Machine-learning estimates, not calculations

1. F-43m HoNiSb(110) on Pnma GeS(100): ML-estimated r²SCAN+rVV10 work of separation 1.03 J/m²